Surrogate-model predictions

Within ML-estimated HSE06, the Pt-vacancy pair (Pt$_\text{Si}$–V$_\text{C}$) in 4H-silicon carbide is found to have a complex binding energy (n-type limit, E$_F$ = E$_c$, positive = bound) of 2.42 eV.
Within ML-estimated HSE06, the Cd-N pair (Cd$_\text{Zr}$–N$_\text{O}$) in monoclinic ordered Hf$_{0.5}$Zr$_{0.5}$O$_2$ (space group Pc, monoclinic) (an ordered alloy) is found to have a complex binding energy (Cd$_\text{Zr}$[−2] + N$_\text{O}$[+1] -> (Cd$_\text{Zr}$-N$_\text{O}$)[−1], positive = bound) of 0.86 eV.
Within estimated r²SCAN, Si migration by the vacancy mechanism in ZrO2 (space group P42/nmc) (tetragonal, on Zr's site, paired with a vacancy of Zr, charge -4) is found to have a migration barrier of 3.26 eV.
Within ML-estimated HSE06, Nb on Ga's site next to interstitial Ga in β-Ga2O3 (space group C2/m) is found to have a complex binding energy (Nb$_\text{Ga}$[0] + Ga$_\text{i}$[+3] -> (Nb$_\text{Ga}$-Ga$_\text{i}$)[+3], positive = bound) of 0.75 eV.